Estimates for ideal, clean interfaces

1. Nb6C5 (021) (C2/m) on a V2MoO8 (010) (Cmm2) substrate: surrogate r²SCAN+rVV10 (remark: this method failed a lab check: work of separation) work of separation per unit area 2.6 J/m2
2. Ni3Ge (100) (Pm-3m) on a Ba2ZnSb2 (010) (Ibam) substrate: surrogate r²SCAN+rVV10 (remark: this method failed a lab check: work of separation) work of separation per unit area 2.1 J/m2
3. P63/mmc MoSe2(0001) on Fm-3m GeTe(100): surrogate r²SCAN+rVV10 work of separation per unit area 0.3 J/m2
4. Pd2Si (0001) (P-62m) on an InGaO3 (0001) (P63/mmc) substrate: surrogate r²SCAN+rVV10 (remark: this method failed a lab check: work of separation) work of separation per unit area 1.8 J/m2
5. Ibam Ti6Ge5(110) on P31c Ge3N4(10-10): surrogate r²SCAN+rVV10 (remark: this method failed a lab check: work of separation) work of separation per unit area 3.2 J/m2
6. P63/mmc NiSb(10-10) on F-43m AlP(110): surrogate r²SCAN+rVV10 (remark: this method failed a lab check: work of separation) work of separation per unit area 0.8 J/m2
7. W2C (010) (Pbcn) on a Mo3Te4 (10-11) (R-3) substrate: surrogate r²SCAN+rVV10 work of separation per unit area 2.4 J/m2
8. PdSi (111) (Pnma) on a CdSe (110) (F-43m) substrate: surrogate r²SCAN+rVV10 (remark: this method failed a lab check: work of separation) work of separation per unit area 1 J/m2
9. CuAl2 (110) (I4/mcm) on a Rh (111) (Fm-3m) substrate: surrogate r²SCAN+rVV10 work of separation per unit area 4.8 J/m2
10. Rh2P (100) (Fm-3m) on a MgB4 (001) (Pnma) substrate: surrogate r²SCAN+rVV10 (remark: this method failed a lab check: work of separation) work of separation per unit area 4.7 J/m2
11. Pa-3 ZnSe2(110) on Fm-3m LiI(100): surrogate r²SCAN+rVV10 work of separation per unit area 0.3 J/m2
12. P213 RhSi(111) on Fm-3m Co2FeAl(111): surrogate r²SCAN+rVV10 work of separation per unit area 4.9 J/m2
13. molybdenum disilicide-type MoSi2 (110) with a Ca (111) overlayer: surrogate r²SCAN+rVV10 (remark: this method has passed no lab check, and failed one on pairs that react) interface separation energy 2 J/m2
14. PrPt2 (111) (Fd-3m) on a La2SiO5 (010) (P21/c) substrate: surrogate r²SCAN+rVV10 (remark: this method failed a lab check: work of separation) work of separation per unit area 1.6 J/m2
15. Ag (100) (Fm-3m) on a CdGeAs2 (100) (I-42d) substrate: surrogate r²SCAN+rVV10 (remark: this method failed a lab check: work of separation) work of separation per unit area 1.2 J/m2
16. Ni3P (110) (I-4) on a BaO (100) (Fm-3m) substrate: surrogate r²SCAN+rVV10 (remark: this method failed a lab check: work of separation) work of separation per unit area 1 J/m2
17. Ag (111) (Fm-3m) on a Ti3O (0001) (P-31c) substrate: surrogate r²SCAN+rVV10 work of separation per unit area 3.5 J/m2
18. V-terminated A15-type V3Si (001) with a Li (110) overlayer: surrogate r²SCAN+rVV10 (remark: this method has passed no lab check, and failed one on pairs that react) interface separation energy 2 J/m2
19. Pm-3m VTc(110) on P3121 GeO2(10-11): surrogate r²SCAN+rVV10 (remark: this method failed a lab check: work of separation) work of separation per unit area 2.9 J/m2
20. PbF2 (111) (Fm-3m) on a SbI3 (0001) (R-3) substrate: surrogate r²SCAN+rVV10 work of separation per unit area 0.3 J/m2
21. TiSi2 (010) (Cmcm) on a TiS3 (101) (P21/m) substrate: surrogate r²SCAN+rVV10 (remark: this method failed a lab check: work of separation) work of separation per unit area 2.2 J/m2
22. CoSi2 (111) (Fm-3m) on an AlInN2 (010) (Pmc21) [wurtzite (10-10)] substrate: surrogate r²SCAN+rVV10 (remark: this method failed a lab check: work of separation) work of separation per unit area 2.5 J/m2
23. P4/mmm CuAu(101) on Fm-3m NbC(100): surrogate r²SCAN+rVV10 work of separation per unit area 2.1 J/m2
24. rutile-type ZnF2 (110) with a Pb (111) overlayer: surrogate r²SCAN+rVV10 (remark: this method failed a lab check: a work of adhesion's change between two substrates) interface separation energy 0.4 J/m2
25. Ta5B6 (010) (Cmmm) on a TaNi2 (112) (I4/mmm) substrate: surrogate r²SCAN+rVV10 work of separation per unit area 5.9 J/m2
26. NiSi (111) (Pnma) on a NbAs (001) (I41md) substrate: surrogate r²SCAN+rVV10 work of separation per unit area 4.3 J/m2
27. R-3m CdCN2(01-12) on R-3c AlF3(01-12): surrogate r²SCAN+rVV10 work of separation per unit area 0.4 J/m2
28. YCu5 (11-21) (P6/mmm) on a SnO2 (100) (P42/mnm) substrate: surrogate r²SCAN+rVV10 (remark: this method failed a lab check: work of separation) work of separation per unit area 2.4 J/m2
29. I-42m Ag2BaGeS4(100) on R-3m TlBiTe2(0001): surrogate r²SCAN+rVV10 work of separation per unit area 0.3 J/m2
30. CoSi2 (110) (Fm-3m) on a TmOI (001) (P4/nmm) substrate: surrogate r²SCAN+rVV10 (remark: this method failed a lab check: work of separation) work of separation per unit area 0.3 J/m2
31. Rh(111) on BaO(001) (rock salt structure): surrogate r²SCAN+rVV10 (remark: this method failed a lab check: a work of adhesion's change between two substrates) interface separation energy 1.1 J/m2
32. I41md TaAs(001) on Pnma TlF3(010): surrogate r²SCAN+rVV10 (remark: this method failed a lab check: work of separation) work of separation per unit area 5.4 J/m2